- PbIn2S3 (space group P-31m), (0001) surface: ML-r2SCAN meta-GGA IP 4.88 eV
- Al8Si3C9 (space group R-3), (0001) surface: ML-r2SCAN meta-GGA IP 4.07 eV
- CaGa2Se4 (space group Cccm), (011) surface: ML-r2SCAN+rVV10 IP 6.40 eV
- BaCaTi₂O₆ (space group Cmcm, No. 63), (101) face: ML-r2SCAN+rVV10 IP 5.98 eV